Estimated by a model fitted to DFT

Formula; Functional; Remark; Result
Sn(100) on hexagonal Si₃N₄(112̄0); ML-predicted r2SCAN+rVV10; this method failed a lab check: work of separation; interface separation energy 1.9 J m⁻²
Fddd TiSi2(111) on P4/mmm CoPt(101); ML-predicted r2SCAN+rVV10; -; interface separation energy 3.4 J m⁻²
Mo₃B₂(100) on TbPO₄(110); ML-predicted r2SCAN+rVV10; this method failed a lab check: work of separation; interface separation energy 1.5 J m⁻²
C2/m Ni3Sn4(20-1) on P21/m Ta2Se3(10-1); ML-predicted r2SCAN+rVV10; -; interface separation energy 0.7 J m⁻²
ZrRu(111) on W₂C(010); ML-predicted r2SCAN+rVV10; -; interface separation energy 5 J m⁻²
Zr₃AlN(001) on TiSb₂(101); ML-predicted r2SCAN+rVV10; -; interface separation energy 2.3 J m⁻²
Li₃As(0001) on CaF₂(111); ML-predicted r2SCAN+rVV10; -; interface separation energy 0.6 J m⁻²
Pnma IrSi(101) on Pmmn Cu3Sn(100); ML-predicted r2SCAN+rVV10; -; interface separation energy 2.5 J m⁻²
LaGa₂(101̄2) on IrO₂(110); ML-predicted r2SCAN+rVV10; -; interface separation energy 3.5 J m⁻²
HfRu(111) on LuRh₂(111); ML-predicted r2SCAN+rVV10; -; interface separation energy 4 J m⁻²
Pm-3m MgAu(110) on Cmcm ZrSi2(010); ML-predicted r2SCAN+rVV10; -; interface separation energy 2.2 J m⁻²
NbRh₃(110) on WS₂(0001); ML-predicted r2SCAN+rVV10; this method failed a lab check: work of separation; interface separation energy 1.7 J m⁻²
Zr₅Te₄(110) on CrB(111); ML-predicted r2SCAN+rVV10; -; interface separation energy 1.7 J m⁻²
Mo₂GaC(101̄0) on OsAl₂(001); ML-predicted r2SCAN+rVV10; this method failed a lab check: work of separation; interface separation energy 2.9 J m⁻²
ScNi₂(110) on LaRh(010); ML-predicted r2SCAN+rVV10; -; interface separation energy 2.6 J m⁻²
ZrTe(101̄0) on Pt₅Se₄(001); ML-predicted r2SCAN+rVV10; -; interface separation energy 0.7 J m⁻²
MgAl₂C₂(101̄1) on hexagonal CdSe(101̄0); ML-predicted r2SCAN+rVV10; -; interface separation energy 0.7 J m⁻²
Sr-terminated SrSnO₃(010) with a Pd(111) overlayer; ML-predicted r2SCAN+rVV10; this method failed a lab check: a work of adhesion's change between two substrates; work of interfacial separation per unit area 1 J m⁻²
Ru₂B₃(101̄1) on Ta(110); ML-predicted r2SCAN+rVV10; -; interface separation energy 5.9 J m⁻²
NbAs₂(101̄) on InGaZnO₄(112̄0); ML-predicted r2SCAN+rVV10; this method failed a lab check: work of separation; interface separation energy 0.9 J m⁻²
HfGeTe₄(010) on La₂TiO₅(001); ML-predicted r2SCAN+rVV10; -; interface separation energy 0.6 J m⁻²
VH₂(110) on LaNbO₄(110); ML-predicted r2SCAN+rVV10; this method failed a lab check: work of separation; interface separation energy 1.1 J m⁻²
Mg₃Sb₂(101̄1) on ZnO₂H₂(010); ML-predicted r2SCAN+rVV10; -; interface separation energy 1.2 J m⁻²
Nb₂GaC(0001) on Os(101̄0); ML-predicted r2SCAN+rVV10; -; interface separation energy 6.2 J m⁻²